# Neural-network predictions for materials that may not exist (not simulated directly)

Task: estimate the ML-r2SCAN meta-GGA result for Cu1 Nb2 Se4 [Pm].
Answer: predicted VBM–CBM gap 0.00 eV

Task: estimate the ML-r2SCAN meta-GGA result for Cs3GaO3 [P21/c].
Answer: predicted VBM–CBM gap 3.27 eV

Task: estimate the ML-r2SCAN meta-GGA result for BaMgAgGe2 [I-4m2].
Answer: predicted VBM–CBM gap 0.00 eV

Task: estimate the ML-r2SCAN+rVV10 result for AlV₂O₆F·2H₂O [C2/m].
Answer: predicted VBM–CBM gap 3.00 eV

Task: estimate the ML-r2SCAN+rVV10 result for Cl1 Cs1 I1 Tl1 [P4/mmm].
Answer: predicted VBM–CBM gap 2.70 eV

Task: estimate the ML-r2SCAN meta-GGA result for Cd1 Ce1 O8 Pa2 [C222].
Answer: predicted VBM–CBM gap 2.05 eV

Q: What does ML-r2SCAN meta-GGA give for ordered Al₀.₅In₀.₅SiRhSe₃ [Cm]?
A: The predicted VBM–CBM gap is 0.72 eV.

Task: estimate the ML-r2SCAN meta-GGA result for Li3VS4 [I-42m].
Answer: predicted VBM–CBM gap 1.89 eV